Neural-network predictions for materials that may not exist (not first-principles results)

- amorphous Si87Zr13 oxynitride with 74% N: ML-r2SCAN+rVV10 (remark: a learned potential made the glass) Young modulus 194 GPa
- non-crystalline W0.66Al0.18Fe0.09Cu0.07: ML-r2SCAN (remark: a learned potential made the glass; the modulus is about 15% above a fully relaxed glass's) Young modulus 192 GPa
- Ta0.57Sr0.43O1.85 glass: ML-r2SCAN+rVV10 (remark: a learned potential made the glass) Young modulus 69 GPa
- Si9H glass (density 2.414 g/cm³): ML-r2SCAN+rVV10 (remark: a learned potential made the glass) Young modulus 116 GPa
- zirconium hafnium oxynitride glass (Hf/(Zr+Hf) = 0.12, N/(N+O) = 0.17): ML-r2SCAN+rVV10 (remark: a learned potential made the glass) Young modulus 147 GPa
- zirconium aluminum hafnium oxynitride glass (Al/(Zr+Al+Hf) = 0.34, Hf/(Zr+Al+Hf) = 0.2, N/(N+O) = 0.14): ML-r2SCAN+rVV10 (remark: a learned potential made the glass) Young modulus 150 GPa
- Ge0.46Se0.32Sb0.22 glass: ML-r2SCAN+rVV10 (remark: a learned potential made the glass) Young modulus 38.1 GPa
- non-crystalline Fe0.88B0.09P0.03: ML-r2SCAN (remark: a learned potential made the glass; the modulus is about 15% above a fully relaxed glass's) Young modulus 152 GPa
- La0.36Al0.33Si0.31O1.66 glass: ML-r2SCAN+rVV10 (remark: a learned potential made the glass) Young modulus 85 GPa
- amorphous Ta92Ba5Hf3 oxynitride with 46% N: ML-r2SCAN+rVV10 (remark: a learned potential made the glass) Young modulus 132 GPa
- non-crystalline Fe0.77Zr0.14W0.09: ML-r2SCAN (remark: a learned potential made the glass; the modulus is about 15% above a fully relaxed glass's) Young modulus 131 GPa
- Ta0.54Zr0.4Sn0.06O2.27 glass: ML-r2SCAN+rVV10 (remark: a learned potential made the glass) Young modulus 110 GPa
- Si0.58Ba0.42O1.58 glass: ML-r2SCAN+rVV10 (remark: a learned potential made the glass) Young modulus 53 GPa
- Ta0.91Al0.09O2.41 glass: ML-r2SCAN+rVV10 (remark: a learned potential made the glass) Young modulus 91 GPa
- Al0.74Ca0.14P0.12O1.55 glass: ML-r2SCAN+rVV10 (remark: a learned potential made the glass) Young modulus 113 GPa
- boron-hydrogen glass (47 at.% B and 53 at.% H, density 2.048 g/cm³): ML-r2SCAN+rVV10 (remark: a learned potential made the glass) Young modulus 224 GPa